Crystal; Space group; Functional; E_coh [eV per atom]
Sb₆PtCl₃O₇F₅; P1̄; ML-r2SCAN+rVV10; 3.95
Y₂InPd₄Ga₃; C2/c; ML-r2SCAN; 4.37
La₂CoNi₃As₄; P4̄m2; ML-r2SCAN; 4.70
La12Au6Si; Im-3; ML-r2SCAN; 4.45
Y₁₈Er₁₂Te₂₅C₅; C2/m; ML-r2SCAN; 5.17
MgTi₃B₂; P6/mmm; ML-r2SCAN; 5.17
KLaSiO₄; P2₁/c; ML-r2SCAN; 6.16
CsAlIn₃Fe₂Ni; P2₁; ML-r2SCAN; 3.23
ordered Ga₀.₇₅Al₁.₂₅O₃; P1̄; ML-r2SCAN; 5.85
Y₂Sc₃FeSn₃B₃; Cm; ML-r2SCAN; 5.04
Ca₃Ti₃Si₂BN₂; Pmmm; ML-r2SCAN; 5.11
Cu(OH)F; Pbca; ML-r2SCAN+rVV10; 3.85
YTi₂₀Bi₈O₄₀; Pc; ML-r2SCAN; 6.15
CoGeN₃; C2/c; ML-r2SCAN; 4.44
SrSn(AsO₄)₂; C2/c; ML-r2SCAN; 4.72
RbV₂SbO₈; Pnma; ML-r2SCAN; 5.21
LiCoPd₂Be₁₄; P3m1; ML-r2SCAN; 4.01
BaIn₂Ga₉; R3̄m; ML-r2SCAN; 2.78
AsSb₄; C2/m; ML-r2SCAN; 2.53
Ta₆VSn; Cmmm; ML-r2SCAN; 6.99
La₂MnInS₅; Cmc2₁; ML-r2SCAN; 4.85
ordered In₀.₂₅Ga₀.₇₅Se; Pnma; ML-r2SCAN+rVV10; 3.45
CsTaWN4; R-3m; ML-r2SCAN+rVV10; 6.13
Mg₂ZnTe₃; Cmc2₁; ML-r2SCAN; 2.83
InNaF₄; P4/mbm; ML-r2SCAN+rVV10; 4.12
CaNiGa₆; P4/mmm; ML-r2SCAN; 3.35
Na5Li5FeCoO8; P2/c; ML-r2SCAN; 3.99
Rb6Ba2SrTe6; R-3; ML-r2SCAN+rVV10; 3.29
(H₃O)SbF₆; I2₁3; ML-r2SCAN+rVV10; 3.65
BiTaO4; P21; ML-r2SCAN; 5.99
CsAu4As2; R-3m; ML-r2SCAN; 3.11
Be₈Sc₉S₈; Pmm2; ML-r2SCAN+rVV10; 5.00